At the ML-r2SCAN+rVV10 level, R-3 CaSnF6(01-12) on R-3m KErS2(10-14) (remark: this method failed a lab check) shows an interface separation energy of 0.57 J/m2. At the ML-r2SCAN+rVV10 level, LaNi2(100) (Fd-3m) on a lithium sulfide (111) (Fm-3m) substrate (remark: this method failed a lab check) shows an interface separation energy of 0.85 J/m2. According to ML-r2SCAN+rVV10, copper disulfide (100) (Pa-3) on a zinc fluoride (110) (P4_2/mnm) substrate (remark: this method failed a lab check) has an interface separation energy of 0.41 J/m2. According to ML-r2SCAN+rVV10, P-31c Ti6O(0001) on Pm-3m Ni3Ge(111) (remark: this method failed a lab check) has an interface separation energy of 4.93 J/m2. According to ML-r2SCAN+rVV10, manganese titanate (01-12) (R-3) on a zinc oxide (11-20) (P6_3mc) substrate (remark: this method failed a lab check) has an interface separation energy of 2.26 J/m2. According to ML-r2SCAN+rVV10, LaMg3(111) (Fm-3m) on a gallium(II) sulfide (0001) (P6_3/mmc) substrate (remark: this method failed a lab check) has an interface separation energy of 0.98 J/m2. At the ML-r2SCAN+rVV10 level, MgBe2N2(0001) (P-3m1) on a tin dioxide (110) (P4_2/mnm) substrate (remark: this method failed a lab check) shows an interface separation energy of 1.03 J/m2. According to ML-r2SCAN+rVV10, tantalum nitride (100) (Fm-3m) on a lithium bromide (100) (Fm-3m) substrate (remark: this method failed a lab check) has an interface separation energy of 0.56 J/m2.